{"compound": "amorphous Si68Al16B12Ti4 oxide", "method": "ML-r²SCAN with HSE06's shift", "remark": "a learned potential made the glass; this method failed a lab check", "estimated optical band gap (Tauc) [eV]": 4.94}
{"compound": "amorphous Hf35Zr34Ti22Y9 oxide", "method": "ML-r²SCAN with HSE06's shift", "remark": "a learned potential made the glass; this method failed a lab check", "estimated optical band gap (Tauc) [eV]": 4.41}
{"compound": "a-Si₀.₄₆W₀.₃₅Mg₀.₁₄B₀.₀₅Ox", "method": "ML-r²SCAN with HSE06's shift", "remark": "a learned potential made the glass; this method failed a lab check", "estimated optical band gap (Tauc) [eV]": 4.51}
{"compound": "a-Ti₀.₆₂Ba₀.₂₁Nb₀.₁₂Ta₀.₀₅Ox", "method": "ML-r²SCAN with HSE06's shift", "remark": "a learned potential made the glass; this method failed a lab check", "estimated optical band gap (Tauc) [eV]": 4.26}
{"compound": "a-Al–As–Te (24 at.% Al, 50 at.% As and 26 at.% Te)", "method": "ML-r²SCAN with HSE06's shift", "remark": "a learned potential made the glass; this method failed a lab check", "estimated optical band gap (Tauc) [eV]": 1.14}
{"compound": "a-Hf₀.₄Zr₀.₃₉Nb₀.₂₁Ox", "method": "ML-r²SCAN with HSE06's shift", "remark": "a learned potential made the glass; this method failed a lab check", "estimated optical band gap (Tauc) [eV]": 4.44}
{"compound": "amorphous Hf56Al44 oxynitride with 66% N", "method": "ML-r²SCAN with HSE06's shift", "remark": "a learned potential made the glass; this method failed a lab check", "estimated optical band gap (Tauc) [eV]": 3.36}
{"compound": "amorphous Hf55Ti32Ta13 oxide", "method": "ML-r²SCAN with HSE06's shift", "remark": "a learned potential made the glass; this method failed a lab check", "estimated optical band gap (Tauc) [eV]": 4.30}
{"compound": "amorphous tin tantalum oxynitride (Sn₀.₅₂Ta₀.₄₈O₁.₃₈₉N₀.₅₆₇)", "method": "ML-r²SCAN with HSE06's shift", "remark": "a learned potential made the glass; this method failed a lab check", "estimated optical band gap (Tauc) [eV]": 3.02}
{"compound": "amorphous Al62B21Si17 oxynitride with 24% N", "method": "ML-r²SCAN with HSE06's shift", "remark": "a learned potential made the glass; this method failed a lab check", "estimated optical band gap (Tauc) [eV]": 5.41}
{"compound": "a-TaSiAlOx (Ta:Si:Al = 83:11:6)", "method": "ML-r²SCAN with HSE06's shift", "remark": "a learned potential made the glass; this method failed a lab check", "estimated optical band gap (Tauc) [eV]": 4.77}
{"compound": "amorphous Si47Al28Hf21Lu4 oxide", "method": "ML-r²SCAN with HSE06's shift", "remark": "a learned potential made the glass; this method failed a lab check", "estimated optical band gap (Tauc) [eV]": 6.16}
{"compound": "a-Zr₀.₅₇La₀.₂₂Hf₀.₁₂Nb₀.₀₉Ox", "method": "ML-r²SCAN with HSE06's shift", "remark": "a learned potential made the glass; this method failed a lab check", "estimated optical band gap (Tauc) [eV]": 4.74}
{"compound": "a-K–Sb–Te–Se (12 at.% K, 27 at.% Sb, 3 at.% Te and 58 at.% Se)", "method": "ML-r²SCAN with HSE06's shift", "remark": "a learned potential made the glass; this method failed a lab check", "estimated optical band gap (Tauc) [eV]": 1.36}
{"compound": "amorphous Si58B24Al18 oxide", "method": "ML-r²SCAN with HSE06's shift", "remark": "a learned potential made the glass; this method failed a lab check", "estimated optical band gap (Tauc) [eV]": 7.33}
{"compound": "a-GeSiTeOx (Ge:Si:Te = 74:17:9)", "method": "ML-r²SCAN with HSE06's shift", "remark": "a learned potential made the glass; this method failed a lab check", "estimated optical band gap (Tauc) [eV]": 4.86}